Note that the room-temperature ML-estimated unit-cell parameter a of AlFeRhZr [F-43m, No. 216] is 0.742 nm.
Note that the room-temperature ML-estimated unit-cell parameter a of Na2O12S3Sr2 [P2_13, No. 198] is 0.889 nm.
Note that the room-temperature ML-estimated unit-cell parameter a of GaLa3N [Pm-3m, No. 221] is 0.4505 nm.
Note that the room-temperature ML-estimated unit-cell parameter a of Hf2MnOs4.5Ru0.5Ge2 [P4/mbm, No. 127] is 0.820 nm.
Note that the room-temperature ML-estimated unit-cell parameter a of Tb3Sb13Pt4 [Pm-3n] is 0.6122 nm.